Surrogate-model predictions

Compound; Symmetry; System; Method; Result
4H-SiC; -; pair made of Si-site Au and Na at an interstitial site; ML-HSE06; E_b (Au_Si′ + Na_i^{•} -> (Au_Si–Na_i)^{×}, > 0 is attractive) 1.05 eV
HfO2; Pca21; Cu on Hf's site next to a vacancy of O; estimated HSE06; E_b (Cu_Hf′′′ + Vac_O′ -> (Cu_Hf–Vac_O)′′′′, > 0 is attractive) 0.69 eV